According to ML-r²SCAN+rVV10, ML PbI<sub>2</sub> supported on Nb<sub>2</sub>CS<sub>2</sub> has a work of separation without relaxation of 0.21 J m-2. According to ML-r²SCAN+rVV10, Cs2Nb3O5F7 [C2/c] has a formation energy of -3.25 eV per atom. At the ML-r²SCAN+rVV10 level, Mo(110) on ZrSi2(001) (C49 structure) (remark: this method failed a lab check) shows an interfacial work of separation of 4.16 J m-2. At the ML-r²SCAN+rVV10 level, a-(Ta<sub>2</sub>O<sub>5</sub>)<sub>0.399</sub>(SiO<sub>2</sub>)<sub>0.308</sub>(BaO)<sub>0.294</sub> (remark: a learned potential made the glass) shows a mass per unit volume of 6.20 g/cm^3. According to ML-r²SCAN+rVV10 with HSE06 band edges, R-3c Al2O3(0001) on Fm-3m Mg2Ge(111) has an E<sub>v</sub>(Al<sub>2</sub>O<sub>3</sub>) - E<sub>v</sub>(Mg<sub>2</sub>Ge) of -4.98 eV. At the ML-HSE06 level, Y<sub>2</sub>B<sub>8</sub>O<sub>15</sub> [P2/c] shows an estimated energy band gap of 7.41 eV. At the ML-r²SCAN+rVV10 level, the B–N exchange defect in BH<sub>7</sub>IrN<sub>9</sub> [C2/c] (charge: 0) shows an energy required to interchange two atoms on nearby lattice sites of 2.75 eV. At the ML model of a dielectric-dependent hybrid + SOC level, β-Al0.75Ga1.25O3/β-Al1.25Ga0.75O3 on β-AlGaO3(−201) (remark: this method failed a lab check) shows an E<sub>v</sub>(β-Al<sub>0.75</sub>Ga<sub>1.25</sub>O<sub>3</sub>) - E<sub>v</sub>(β-Al<sub>1.25</sub>Ga<sub>0.75</sub>O<sub>3</sub>) of 0.18 eV.